Machine-learning estimates, not calculations

2H-aluminum nitride, $\mathrm{Cl_{i}}$-$\mathrm{Ga_{Al}}$
functional: ML-predicted DFT-HSE06
binding energy (positive if they attract) (Ga_Al(0) + Cl_i(-1) → Ga_Al–Cl_i(-1)): 0.23 eV

monoclinic gallium oxide, $\mathrm{Zr_{Ga}}$-$\mathrm{Br_{O}}$
functional: ML-DFT-HSE06
binding energy (positive if they attract) (Br_O(+1) + Zr_Ga(+1) → Br_O–Zr_Ga(+2)): -0.77 eV

HfO$_{2}$ (hafnium oxide) [Pca2$_{1}$, no. 29], $\mathrm{Co_{i}}$-$\mathrm{Se_{O}}$
functional: ML-predicted DFT-HSE06
binding energy (positive if they attract) (Se_O(+4) + Co_i(+3) → Se_O–Co_i(+7)): -1.57 eV

wurtzite gallium nitride, $\mathrm{O_{i}}$-$\mathrm{Zn_{Ga}}$
functional: ML-estimated DFT-HSE06
binding energy (positive if they attract) (Zn_Ga(-1) + O_i(0) → Zn_Ga–O_i(-1)): 0.16 eV

c-silicon, vanadium interstitial complexed with a N interstitial
functional: ML-predicted DFT-HSE06
binding energy (positive if they attract) (N_i(0) + vanadium_i(+1) → N_i–vanadium_i(+1)): 2.13 eV

β-silicon nitride, $\mathrm{Sc_{Si}}$-$\mathrm{P_{Si}}$
functional: ML-estimated DFT-HSE06
binding energy (positive if they attract) (between neutral defects): 5.1 eV

monoclinic ZrO2 [P21/c], Al on Zr's site next to B on Zr's site
functional: estimated DFT-HSE06
binding energy (positive if they attract) (between neutral defects): 1.39 eV

2H-tungsten disulfide [P6$_{3}$/mmc, no. 194], vanadium interstitial complexed with a Li interstitial
functional: ML-estimated DFT-HSE06
binding energy (positive if they attract) (Li_i(+1) + vanadium_i(0) → Li_i–vanadium_i(+1)): 0.23 eV

4H-silicon carbide, $\mathrm{V_{Si}}$-$\mathrm{Cr_{Si}}$
functional: estimated DFT-HSE06
binding energy (positive if they attract) (Fermi level at the valence band's top): 0.66 eV

cubic zinc selenide, $\mathrm{C_{i}}$-$\mathrm{Sr_{Zn}}$
functional: surrogate DFT-HSE06
binding energy (positive if they attract) (between neutral defects): 0.35 eV

hafnon (hafnium silicate), $\mathrm{C_{Hf}}$-$\mathrm{Ag_{Hf}}$
functional: ML-DFT-HSE06
binding energy (positive if they attract) (Ag_Hf(-2) + C_Hf(0) → Ag_Hf–C_Hf(-2)): 0.97 eV

InGaZnO$_{4}$ (IGZO) [P2/m, no. 10], $\mathrm{V_{In}}$-$\mathrm{Ba_{Ga}}$, atomically ordered alloy
functional: estimated DFT-HSE06
binding energy (positive if they attract) (Ba_Ga(-1) + v_In(-2) → Ba_Ga–v_In(-3)): 0.63 eV

diamond (carbon), $\mathrm{H_{i}}$-$\mathrm{F_{i}}$
functional: ML-estimated DFT-HSE06
binding energy (positive if they attract) (Fermi level at mid-gap): 1.52 eV

2H-tungsten diselenide, $\mathrm{P_{Se}}$-$\mathrm{B_{W}}$
functional: ML-predicted DFT-HSE06
binding energy (positive if they attract) (B_W(-2) + P_Se(-1) → B_W–P_Se(-3)): -0.82 eV

alpha-quartz silica, $\mathrm{Li_{i}}$-$\mathrm{Ba_{Si}}$
functional: estimated DFT-HSE06
binding energy (positive if they attract) (between neutral defects): 7.04 eV

argutite (germanium dioxide), $\mathrm{Co_{i}}$-$\mathrm{C_{O}}$
functional: ML-DFT-HSE06
binding energy (positive if they attract) (C_O(0) + Co_i(+2) → C_O–Co_i(+2)): 1.34 eV

rhombohedral lanthanum aluminate [R$\bar{3}$c, no. 167], $\mathrm{Si_{La}}$-$\mathrm{As_{Al}}$
functional: ML-DFT-HSE06
binding energy (positive if they attract) (between neutral defects): 0.9 eV

h-BN [P63/mmc], Si on B's site next to interstitial F
functional: surrogate DFT-HSE06
binding energy (positive if they attract) (Fermi level at mid-gap): 2.04 eV

cubic Y2O3 [Ia-3], Ca on Y's site next to Ga on Y's site
functional: estimated DFT-HSE06
binding energy (positive if they attract) (Ca_Y(-1) + Ga_Y(-2) → Ca_Y–Ga_Y(-3)): -0.38 eV

B4 zinc oxide, $\mathrm{Zr_{Zn}}$-$\mathrm{Ga_{Zn}}$
functional: ML-estimated DFT-HSE06
binding energy (positive if they attract) (Ga_Zn(+1) + Zr_Zn(+2) → Ga_Zn–Zr_Zn(+3)): -0.87 eV

cubic boron arsenide [F$\bar{4}$3m, no. 216], $\mathrm{Te_{As}}$-$\mathrm{Si_{As}}$
functional: ML-DFT-HSE06
binding energy (positive if they attract) (Fermi level at the conduction band's bottom): 0.36 eV

α-alumina, $\mathrm{Ge_{Al}}$-$\mathrm{B_{Al}}$
functional: ML-DFT-HSE06
binding energy (positive if they attract) (B_Al(0) + Ge_Al(+1) → B_Al–Ge_Al(+1)): 0.38 eV

wurtzite beryllium oxide, $\mathrm{Cl_{i}}$-$\mathrm{B_{Be}}$
functional: ML-DFT-HSE06
binding energy (positive if they attract) (B_Be(+1) + Cl_i(+1) → B_Be–Cl_i(+2)): -0.18 eV

2H-molybdenum disulfide [P6$_{3}$/mmc, no. 194], $\mathrm{Re_{Mo}}$-$\mathrm{Re_{Mo}}$
functional: estimated DFT-HSE06
binding energy (positive if they attract) (Re_Mo(0) + Re_Mo(0) → Re_Mo–Re_Mo(0)): 0.26 eV